Properties predicted by machine learning for real and hypothetical materials.

formula; symmetry; functional; predicted band gap [eV]
CuIrO2; C2/m, no. 12; ML-HSE06; 1.74
YbLaNb2O8; I-4; ML-HSE06; 4.48
Lu12Zr11PO41N; Cm, no. 8; ML-HSE06; 4.90
AlGe2As; Pmn2_1, no. 31; ML-HSE06; 1.04
Cs5Sc3Be6Nb3F33; P21; ML-HSE06; 2.25
Tl2Cu2AlSe4; C2/m, no. 12; ML-HSE06; 0.00
Tl2YOsO7; Cmmm, no. 65; ML-HSE06; 1.03
As3Se4; R-3m; ML-HSE06; 0.00